Estimates for ideal, clean interfaces

We ran ML-estimated r2SCAN+rVV10 on the Mg (0001)/AlN (10−10) interface (remark: this method failed its lab check) and found that its work of separation is 1.55 J m⁻².
We ran ML-estimated r2SCAN+rVV10 on FeRh (110) on top of K3AuO (110) (remark: this method failed a lab check: work of separation) and found that its work of separation is 1.67 J m⁻².
We ran ML-estimated r2SCAN+rVV10 on Aem2 Bi2TeO5(100) on Pm-3m K3OI(100) and found that its work of separation is 1.04 J m⁻².
We ran ML-estimated r2SCAN+rVV10 on CuPN2 (100) on top of MgTiO3 (0001) and found that its work of separation is 1.86 J m⁻².